formula & symmetry & method & estimated minimum direct band gap [eV] \\
\hline
LaCu$_{2}$O$_{4}$ & I4$_{1}$/a, No. 88 & ML-HSE & 1.75 \\
LaPtF7 & P21/c & ML-HSE & 4.89 \\
LiBe$_{2}$AlS$_{4}$ & Pmn2$_{1}$, No. 31 & ML-HSE & 4.73 \\
Na$_{3}$HS & Pm-3m, No. 221 & ML-HSE & 4.41 \\
Ra$_{4}$Zn$_{3}$PbF$_{16}$ & P2/m, No. 10 & ML-HSE & 6.58 \\
Al$_{12}$Si$_{2}$GeSb$_{6}$Te$_{3}$ & C2/m, No. 12 & ML-HSE & 1.53 \\
Na$_{2}$MgZr(PO$_{4}$)$_{2}$(SO$_{4}$) & Cc, No. 9 & ML-r2SCAN+rVV10 & 4.93 \\
Sr$_{4}$SbO$_{10}$ & P2/c, No. 13 & ML-r²SCAN & 1.37 \\
Ba$_{2}$UO$_{2}$N$_{2}$ & I4/mmm, No. 139 & ML-r²SCAN & 0.99 \\
In$_{2}$SrSe$_{4}$ & P4/n, No. 85 & ML-r2SCAN+rVV10 & 2.16 \\
monoclinic Ag$_{2}$Te$_{4}$Tl$_{2}$U & C2/m, no. 12 & ML-HSE & 1.28 \\
LiBaAgSiS$_{4}$ & I-4, No. 82 & ML-r²SCAN & 2.49 \\
Ag$_{4}$SiS$_{4}$ & I-42m, No. 121 & ML-HSE & 2.07 \\
KLi$_{2}$InI$_{6}$ & R-3, No. 148 & ML-r2SCAN+rVV10 & 2.22 \\
Cs$_{8}$NbNi$_{4}$Ir$_{3}$S$_{16}$ & Fddd, No. 70 & ML-r2SCAN+rVV10 & 0.62 \\
ordered KInTe$_{1.5}$S$_{0.5}$ & C2, No. 5 & ML-HSE & 2.41 \\
MgSe & Cmcm, No. 63 & ML-GW (G0W0 from HSE06) & 3.98 \\
Li$_{2}$CaSi & I2$_{1}$3, No. 199 & ML-HSE & 0.83 \\
Li$_{2}$UIr$_{2}$Se$_{6}$ & C2/m, No. 12 & ML-HSE & 1.58 \\
orthorhombic Ba$_{3}$Rb$_{2}$KAs$_{3}$O$_{12}$ & P2$_{1}$2$_{1}$2$_{1}$ & ML-HSE & 5.86 \\
Cr2SiO8 & Pmm2 & ML-r2SCAN+rVV10 & 2.12 \\
LaYTeO$_{6}$ & P2$_{1}$2$_{1}$2$_{1}$, No. 19 & ML-r²SCAN & 4.04 \\
PbSe3 & P21/m & ML-GW (G0W0 from HSE06) & 0.75 \\
HfSb$_{2}$O$_{7}$ & C2/c, No. 15 & ML-HSE & 3.76 \\